Rough figures, taken from calculations and perturbed at random

Within approximate HSE06, an interstitial Si atom directly beside the Ge-on-Si substitution in diamond cubic Si [Fd-3m] is found to have a pair binding energy for a Fermi level at the valence band's top of -0.21 eV.
Within approximate HSE06, C occupying one O site paired with Sr substituting for Zr at nearest-neighbour distance in baddeleyite (ZrO2) is found to have an energy gain upon C_O(+1) + Sr_Zr(-2) → C_O–Sr_Zr(-1) of 1.27 eV.
The Ta_Hf-H_i pair in monoclinic HfO2 [P21/c] was studied in approximate HSE06, where its binding energy of the neutral pair equals 3.04 eV.
Within approximate HSE06, the Mg-on-Si substitution and Cu at an interstitial site side by side in α-quartz SiO2 (remark: Mg_Si–Cu_i(+1) can rearrange into a lower defect; Mg_Si–Cu_i can rearrange into a lower defect; the host may rearrange around Mg_Si(0)) is found to have a binding energy (positive if they attract) (Mg_Si(0) + Cu_i(+1) → Mg_Si–Cu_i(+1)) of 3.23 eV.
Within approximate HSE06, a single Te atom replacing As directly beside the Cu_Ga substitutional defect in zinc-blende GaAs is found to have a binding energy (attraction positive) for Cu_Ga(-2) + Te_As(+1) → Cu_Ga–Te_As(-1) of 0.69 eV.
Within approximate HSE06, a S_C substitution next to an oxygen atom at an interstitial site in 4H-SiC [P63mc] is found to have a charge-neutral pair binding energy of 2.56 eV.
Within approximate HSE06, substitutional germanium on the aluminum sublattice next to zinc in place of one aluminum atom in α-Al2O3 is found to have a neutral complex dissociation energy of 5.74 eV.
A copper atom occupying a zinc site paired with gallium substituting for zinc in B4 ZnO was studied in approximate HSE06, where its defect-pair binding energy for Cu_Zn(0) + Ga_Zn(+1) + e⁻ → Cu_Zn–Ga_Zn(0) equals 0.65 eV.
Within approximate HSE06, an Al atom occupying a Zr site next to F replacing an O atom in HfZrO4 [Pc] (an ordered alloy) is found to have a binding energy for Al_Zr(0) + F_O(+1) → Al_Zr–F_O(+1) of -0.2 eV.
A complex of the Mg_Ga substitutional defect and one Be atom in an interstitial position at nearest-neighbour separation in wurtzite GaN was studied in approximate HSE06, where its binding energy for Mg_Ga(-1) + Be_i(+2) → Mg_Ga–Be_i(+1) equals 1.04 eV.
Within approximate HSE06, a nearest-neighbor pair of a missing O atom and a P_Ge substitution in α-quartz GeO2 [P3121] (remark: the host may rearrange around P_Ge(-1)) is found to have a binding energy for P_Ge(-1) + v_O(0) → P_Ge–v_O(-1) of -0.22 eV.
B on Si's site next to interstitial F in zinc-blende SiGe [F-43m] (an ordered alloy) was studied in approximate HSE06 (remark: B_Si–F_i(0) can rearrange into a lower defect; B_Si–F_i can rearrange into a lower defect; B_Si(-1) can rearrange into a lower defect; F_i(+1) can rearrange into a lower defect; F_i can rearrange into a lower defect), where its binding energy for B_Si(-1) + F_i(+1) → B_Si–F_i(0) equals 1.13 eV.
Within approximate HSE06, interstitial H and the B_Al substitutional defect side by side in wurtzite AlN is found to have a neutral-state association energy of 0.97 eV.
Within approximate HSE06, a single In vacancy directly beside the Sn_In substitutional defect in zinc-blende InP [F-43m] (remark: Sn_In–v_In(0) can rearrange into a lower defect; Sn_In–v_In can rearrange into a lower defect; v_In can rearrange into a lower defect) is found to have a fixed-charge binding energy for Sn_In(+1) + v_In(-1) → Sn_In–v_In(0) of 0.31 eV.
The Al_B-B_N complex in h-BN [P63/mmc] was studied in approximate HSE06 (remark: Al_B–B_N(+3) may not be converged; B_N(+1) may not be converged), where its binding energy of the +3 complex equals 3.08 eV.
Within approximate HSE06, a nearest-neighbor pair of tin replacing an indium atom and nitrogen on the oxygen site in crystalline InGaZnO4, with Ga and Zn ordered in rows (remark: N_O–Sn_In(+5) may not be converged; N_O(+4) may not be converged) is found to have a binding energy for N_O(+4) + Sn_In(+1) → N_O–Sn_In(+5) of -0.99 eV.